According to ML-r²SCAN, the (101) surface of AuBa2 [Pnma] has a work function of 2.39 eV.
According to ML-r2SCAN+rVV10, the hexagonal MoSe2(0001)/orthorhombic TiP2S6(100) interface (remark: this method failed a lab check) has an interfacial work of separation of 0.19 J/m².
According to ML-r2SCAN+rVV10 with HSE06 band edges, the TiAl(101)/CeO2(111) interface has a Schottky barrier height for electrons of 0.63 eV.
At the ML-r²SCAN level, Hf4IrMnRu2 [P4/mmm] shows a modulus of elasticity in shear of 102 GPa.
At the ML-r2SCAN+rVV10 with HSE06 band edges level, Si(Al) in AlInS3 [Cc] (in the growth limit that most favours this defect) (remark: further charges may be stable) shows a ΔH_f (E_F = E_VBM + E_g/2) of 0.31 eV.
According to ML-HSE, the (210) surface of InAlSb2 [Pna21] (from the bulk band edges) has a valence band maximum below the vacuum level of 4.96 eV.
According to ML-r2SCAN+rVV10, amorphous N66H34 at 2.018 g/cm³ (remark: a learned potential made the glass) has a Young's modulus of elasticity of 93 GPa.
At the ML-r²SCAN level, Ba2Mg4Ag3Al [P-4m2] shows a predicted bandgap energy of 0.00 eV.
According to ML-r2SCAN+rVV10 with HSE06 band edges, a hexagonal La(0001)/cubic CsHgF3(100) Schottky contact (remark: this method failed a lab check) has a Schottky barrier height for electrons of -0.37 eV.
According to ML-r2SCAN+rVV10 with HSE06 band edges, Pnna BiTaO4(010) on R-3m B6As(0001), fit 2 has a valence band offset of BiTaO4 with respect to B6As of -0.93 eV.
At the ML-HSE06 + SOC level, AlAs0.125Sb0.875/Al0.6875Ga0.3125Sb on GaSb(001) (remark: this method failed a lab check) shows a conduction band offset of Al0.6875Ga0.3125Sb with respect to AlAs0.125Sb0.875 of 0.06 eV.
At the ML-r²SCAN level, BiIn2AsS6 [Cm] (temperature: 300) shows a direction-averaged phonon thermal conductivity of the isotopically pure crystal at 300 K from the Boltzmann transport equation with r2SCAN of 1.15 W/(m K).
According to ML-r2SCAN+rVV10, the (001) surface of HKS [Pcca] has a γ_surf of 0.23 J/m².
At the ML-r²SCAN level, HfP5Sc4 [P63/mmc] shows a K_0 of 113 GPa.
According to ML-r²SCAN, BiCs4LaNp2O12 [Fm-3m] has an effective hole mass of 2.33 m0.
According to ML-r2SCAN+rVV10, the (01-14) surface of GaLa2NO [P-3m1] has a work function of 2.46 eV.
At the ML-r2SCAN+rVV10 level, the (011) surface of RuSe2 [Pnnm] (from the bulk band edges) shows a valence band maximum below the vacuum level of 5.15 eV.
At the ML-r2SCAN+rVV10 with HSE06 band edges level, a TiS2 contact to 1L Bi2Se3 (remark: this method failed a lab check) shows a Schottky barrier height for electrons of 0.35 eV.
According to ML-r2SCAN+U, the (041) surface of O8PdSc4 [Cmmm] (from the bulk band edges) has a valence band maximum below the vacuum level of 6.31 eV.
According to ML-RPBE, the (001) surface of C23CrSn8 [Amm2] has an oxygen adsorption energy calculated with the RPBE functional of 1.19 eV.
At the ML-r²SCAN level, Ca/Zn site exchange in Ca2LaZn3 [Cmmm] (charge: 0) shows a close anti-site pair energy of 1.34 eV.
According to ML-r²SCAN, BCoLi [Pna21] has a K_0 of 118 GPa.
At the ML-r²SCAN level, Gd3AlO6 [P63/mmc] shows a modulus of elasticity in shear of 63 GPa.
At the ML-r²SCAN level, Vac(Na)× in AlGeNaSe4 [I-4] (Na-rich limit) shows an energy of formation of 3.30 eV.